| compound | symmetry | method | plasma energy [eV] |
|---|---|---|---|
| Ta5MgPt6 | Immm | ML-r²SCAN | 4.53 |
| Ca3Mg9Rh2 | Immm | ML-r²SCAN | 4.12 |
| orthorhombic intermetallic PdAg3Zn4 | Pmna | ML-r²SCAN | 7.86 |
| rhombohedral intermetallic SrSnCuGa | R3m | ML-r²SCAN+rVV10 | 3.91 |